crystal; symmetry; case; method; remark; result
Ba₃SiNi₁₂Ge₄; P2; -; ML-DFT-r2SCAN; -; shear modulus 35 GPa
Na2In2GeO6; C2/m; -; ML-DFT-r2SCAN; -; electron effective mass 0.3 electron masses
La₄Fe₂O₉; P-3c1; -; ML-DFT-HSE06; -; predicted band gap 4.0 eV
NiAl (110)/1L MoSe₂ contact; -; -; ML-r²SCAN+rVV10 with HSE06 band edges; this method failed a lab check; electron barrier 0.7 eV
NdMg₂ (110)/AgAlTe₂ (101) Schottky contact; -; -; ML-r²SCAN+rVV10 with HSE06 band edges; "this method failed a lab check; 4f levels left out"; electron barrier 0.7 eV
Si₀.₇₂Sr₀.₂₄B₀.₀₄O₀.₆N₀.₇₆ glass; -; -; ML-r²SCAN+rVV10; a learned potential made the glass; Young's modulus 112 GPa
crystalline Nb3InN4 on amorphous HfO2; -; -; ML-DFT-r2SCAN; a learned potential made the glass; unrelaxed work of separation 1.5 J/m²
KAlTi3O8; Cm; -; ML-PBEsol+U; without LO-TO splitting; highest zone-center phonon 854 cm⁻¹
Sr₂Au₃Al₆; P-62m; -; ML-DFT-r2SCAN; -; predicted band gap 0.0 eV
Sc₂Ir₃Zn; Pm; (001) surface plane; ML-DFT-r2SCAN; -; adsorption energy of H by r2SCAN -0.9 eV
BaHgS₂; R-3m; -; ML-GW (G0W0@r²SCAN); -; predicted band gap 4.2 eV
Am₂MoN₄; Fddd; -; ML-DFT-r2SCAN; -; shear modulus 50 GPa
Fr₂U₂ZrS₆; C2/m; -; ML-r²SCAN+rVV10; -; predicted band gap 0.0 eV
CaZrBi; P4/nmm; -; ML-r²SCAN+rVV10; -; shear modulus 35 GPa
Mo₂Mn₃Si; R-3m; -; ML-OFR2; -; formation energy -0.2 eV per atom
Hg₃As₄O₁₂Cl₂; P-1; v_O; ML-DFT-HSE06; further charges may be stable; transition level above valence band (0/-1) 2.7 eV